Estimates, from a fitted model

ML-estimated electronic permittivity:
EuO3Sm | 4.28
P21/c Pr2MnHgO6 | 5.7
Rb0.92Cs0.08AlMo2O8 | 3.10
Ce2C0.09O2.91 | 4.30
YbCl0.2I2.8 | 4.39
Ba2In3B2F19 | 2.09
Tb2Ti2S7 | 10.6
Ta2Cu2O7 (No. 14) | 4.73
Al0.87In0.13N | 4.40
BaSbF7 | 2.07
Al0.86SbTi0.14 | 11.6
Mn2W3O8 | 5.5
Ge0.69Pb0.31Se (No. 225) | 21.7
Cs4Mg2Hg3Cl14 | 3.00
Yb0.3Co0.7F3 | 2.53
K4TiO4 | 2.70
BaNa6O4 | 2.98
LiNiF3 | 2.18
Na3TlBr4 | 3.14
Ce2Ru2O7 | 9.0
Ba2InO3Br | 3.98
Ba2Zn2Fe12O22 | 4.93
TlIn3GeTe3 | 16.3
CuMo4Pb15O28 | 5.0
TbPrO3 (No. 62) | 4.26
GaSb3O9 | 3.95
Ga0.1In0.9N | 6.7
Nd2CuS4 | 7.8
H8NiO4F2 | 2.27
K(MnS)2 | 5.0
SrCu4As12 | 15.4
Ba4Ru3O10 | 10.1